Formula	Symmetry	System	Functional	Result
ScPdSb(110)/Cu3PSe4(010) interface	-	-	ML-r2SCAN+rVV10 with HSE06 band edges	band offset VBM(ScPdSb) − VBM(Cu3PSe4) 0.73 eV
tetragonal CaBeTe2	I-42d	(110) facet, from the bulk band edges	ML-HSE06 hybrid DFT	ionisation energy 5.25 eV
rhombohedral RbNa2Ag3P2	R-3m	-	ML-r2SCAN meta-GGA	formation enthalpy -0.36 eV atom⁻¹
Hf2Ti4In3	C2/m	-	ML-r2SCAN meta-GGA	shear modulus 50 GPa